A fitted model's guesses for materials that may not exist

Calculations on a cubic PtAl(110)/rhombohedral Ba3As2O8(01-12) Schottky contact with ML-r²SCAN+rVV10 with HSE06 band edges (remark: this method failed a lab check) yield an electron barrier of 1.74 eV. Calculations on Fm-3m HoAs(100) on P21/c Ca3WO6(001) with ML-r²SCAN+rVV10 with HSE06 band edges (remark: this method failed a lab check; 4f levels left out) yield an electron barrier of 0.75 eV. With ML-r²SCAN+rVV10 with HSE06 band edges, we obtain for Fm-3m Au(111) on I4/mmm Ba2ZnN2(101), fit 2 (remark: this method failed a lab check) an electron barrier of 0.88 eV. With ML-r²SCAN+rVV10 with HSE06 band edges, we obtain for an AlB2-type YSi2(10-11)/tetragonal BaHfN2(001) Schottky contact (remark: this method failed a lab check) an electron barrier of 1.50 eV. Calculations on a hexagonal Nb4AlC3(0001)/rhombohedral La4Ti3O12(0001) Schottky contact with ML-r²SCAN+rVV10 with HSE06 band edges (remark: this method failed a lab check) yield an electron barrier of 0.36 eV. With ML-r²SCAN+rVV10 with HSE06 band edges, we obtain for Fm-3m HfC(100) on F-43m ZnSe(110) (remark: this method failed a lab check) an electron barrier of 1.09 eV. Calculations on R3m NiS(11-20) on I-42d CuGaTe2(110) with ML-r²SCAN+rVV10 with HSE06 band edges (remark: this method failed a lab check) yield an electron barrier of 0.93 eV. With ML-r²SCAN+rVV10 with HSE06 band edges, we obtain for a cubic LaPb3(110)/cubic SiC2N4(100) Schottky contact (remark: this method failed a lab check) an electron barrier of 2.64 eV. With ML-r²SCAN+rVV10 with HSE06 band edges, we obtain for C2/m TaAs2(10-1) on Fm-3m MgS(100) (remark: this method failed a lab check) an electron barrier of 2.74 eV. Calculations on Im-3m Nb(110) on Pmn21 Ag3PSe4(010) with ML-r²SCAN+rVV10 with HSE06 band edges (remark: this method failed a lab check) yield an electron barrier of 0.85 eV. Calculations on a cubic ZrRu(110)/emplectite BiCuS2(001) Schottky contact with ML-r²SCAN+rVV10 with HSE06 band edges (remark: this method failed a lab check) yield an electron barrier of 0.09 eV. With ML-r²SCAN+rVV10 with HSE06 band edges, we obtain for a fcc Rh(100)/trigonal CaZn2As2(10-11) Schottky contact (remark: this method failed a lab check) an electron barrier of 0.65 eV.